Estimates for ideal, clean interfaces

Within surrogate r2SCAN+rVV10, cubic SnTe(110) with an orthorhombic Pd$_{2}$B(101) overlayer (remark: this method failed a lab check: work of separation) is found to have a work of separation of 1.3 J/m².